Machine-learning estimates (not simulated directly):

Q: What does ML-r2SCAN give for BaHfGe2O7 (space group C2) (temp. 300 K)?
A: The kL (no isotope scattering) is 4.1 W/m-K.

Q: What does ML-r2SCAN give for Be15ZnSi16As32 (space group I-4) (at 300 K)?
A: The kL (no isotope scattering) is 67 W/m-K.

Q: What does ML-r²SCAN+rVV10 give for Be2TeSe (space group P41212) (temperature: 300)?
A: The directionally averaged lattice thermal conductivity κl at 300 K for a monoisotopic composition (Peierls–Boltzmann equation, r2SCAN) is 29.3 W/m-K.

Q: What does ML-r2SCAN give for MnS (space group F-43m) (temp. 300 K)?
A: The kL (no isotope scattering) is 23.0 W/m-K.

Q: What does ML-r²SCAN+rVV10 give for Ba2CaAs2 (space group P-3m1) (temperature: 300)?
A: The directionally averaged lattice thermal conductivity κl at 300 K for a monoisotopic composition (Peierls–Boltzmann equation, r2SCAN) is 1.14 W/m-K.

Q: What does ML-r²SCAN+rVV10 give for LuOI (space group P4/nmm) (temperature: 300)?
A: The directionally averaged lattice thermal conductivity κl at 300 K for a monoisotopic composition (Peierls–Boltzmann equation, r2SCAN) is 5.3 W/m-K.

Task: estimate the ML-r2SCAN result for Ti2Cr2FeO9 (space group P-3).
Answer: directionally averaged lattice thermal conductivity κl at 300 K for a monoisotopic composition (Peierls–Boltzmann equation, r2SCAN) 6.8 W/m-K

Task: estimate the ML-r2SCAN result for MgNb2O6 (space group P3) (at 300 K).
Answer: kL (no isotope scattering) 5.2 W/m-K

Q: What does ML-r2SCAN give for CaC4O4 (space group I4/mcm)?
A: The directionally averaged lattice thermal conductivity κl at 300 K for a monoisotopic composition (Peierls–Boltzmann equation, r2SCAN) is 3.9 W/m-K.

Task: estimate the ML-r2SCAN result for BeZrN2 (space group P3m1) (temp. 300 K).
Answer: kL (no isotope scattering) 9.9 W/m-K

Task: estimate the ML-r2SCAN result for Th3Cd9InP6Se7 (space group R3m) (temp. 300 K).
Answer: kL (no isotope scattering) 2.56 W/m-K

Task: estimate the ML-r²SCAN+rVV10 result for ZnBeSi2O6 (space group P-4m2).
Answer: directionally averaged lattice thermal conductivity κl at 300 K for a monoisotopic composition (Peierls–Boltzmann equation, r2SCAN) 13.6 W/m-K

Q: What does ML-r2SCAN give for LaTaON2 (space group Pmc2_1)?
A: The directionally averaged lattice thermal conductivity κl at 300 K for a monoisotopic composition (Peierls–Boltzmann equation, r2SCAN) is 5.0 W/m-K.

Q: What does ML-r2SCAN give for Ra5OSe4 (space group F222)?
A: The directionally averaged lattice thermal conductivity κl at 300 K for a monoisotopic composition (Peierls–Boltzmann equation, r2SCAN) is 1.16 W/m-K.

Task: estimate the ML-r²SCAN+rVV10 result for Li2AgTe2S2O12 (space group Pm) (temperature: 300).
Answer: directionally averaged lattice thermal conductivity κl at 300 K for a monoisotopic composition (Peierls–Boltzmann equation, r2SCAN) 1.23 W/m-K

Q: What does ML-r²SCAN+U give for CaBiGaO4 (space group Cmcm) (at 300 K)?
A: The kL (no isotope scattering) is 5.9 W/m-K.

Task: estimate the ML-r2SCAN result for Au3YO6 (space group P-1) (temp. 300 K).
Answer: kL (no isotope scattering) 11.2 W/m-K

Task: estimate the ML-r2SCAN result for La2BeO4 (space group Pna21) (temperature: 300).
Answer: directionally averaged lattice thermal conductivity κl at 300 K for a monoisotopic composition (Peierls–Boltzmann equation, r2SCAN) 1.61 W/m-K

Q: What does ML-r2SCAN give for C23H15BrO (space group Cmmm) (temperature: 300)?
A: The directionally averaged lattice thermal conductivity κl at 300 K for a monoisotopic composition (Peierls–Boltzmann equation, r2SCAN) is 1.72 W/m-K.

Q: What does ML-r2SCAN give for SrPO3 (space group P2_1/c) (temp. 300 K)?
A: The kL (no isotope scattering) is 2.44 W/m-K.

Q: What does ML-r2SCAN give for Li2VCu7Pd3O16 (space group P-1)?
A: The directionally averaged lattice thermal conductivity κl at 300 K for a monoisotopic composition (Peierls–Boltzmann equation, r2SCAN) is 5.9 W/m-K.

Q: What does ML-r2SCAN give for Y2CdSe4 (space group Fd-3m)?
A: The directionally averaged lattice thermal conductivity κl at 300 K for a monoisotopic composition (Peierls–Boltzmann equation, r2SCAN) is 3.9 W/m-K.

Q: What does ML-r2SCAN give for Zn12CrMo3O24 (space group P-31m) (at 300 K)?
A: The kL (no isotope scattering) is 1.60 W/m-K.

Task: estimate the ML-r²SCAN+rVV10 result for KCaBeBr5 (space group C2/c) (temp. 300 K).
Answer: kL (no isotope scattering) 0.56 W/m-K

Task: estimate the ML-r²SCAN+rVV10 result for Al2Te5 (space group P4/mcc) (temp. 300 K).
Answer: kL (no isotope scattering) 3.13 W/m-K

Task: estimate the ML-r2SCAN result for LiGaSe2 (space group Pna2_1).
Answer: directionally averaged lattice thermal conductivity κl at 300 K for a monoisotopic composition (Peierls–Boltzmann equation, r2SCAN) 8.1 W/m-K

Q: What does ML-r2SCAN give for InGaO3 (space group P6_3/mmc)?
A: The directionally averaged lattice thermal conductivity κl at 300 K for a monoisotopic composition (Peierls–Boltzmann equation, r2SCAN) is 23.5 W/m-K.

Task: estimate the ML-r²SCAN+rVV10 result for Ag4Ge2Te3S3 (space group P2_12_12_1) (temp. 300 K).
Answer: kL (no isotope scattering) 0.305 W/m-K

Q: What does ML-r²SCAN+rVV10 give for BiLiTe2 (space group P3m1) (temperature: 300)?
A: The directionally averaged lattice thermal conductivity κl at 300 K for a monoisotopic composition (Peierls–Boltzmann equation, r2SCAN) is 1.60 W/m-K.

Q: What does ML-r2SCAN give for K2U2MoO10 (space group P21/c)?
A: The directionally averaged lattice thermal conductivity κl at 300 K for a monoisotopic composition (Peierls–Boltzmann equation, r2SCAN) is 0.98 W/m-K.

Q: What does ML-r²SCAN+U give for Mn3P2O8 (space group Cmce) (temp. 300 K)?
A: The kL (no isotope scattering) is 2.72 W/m-K.

Task: estimate the ML-r2SCAN result for VAl4S7 (space group R-3c) (temp. 300 K).
Answer: kL (no isotope scattering) 8.1 W/m-K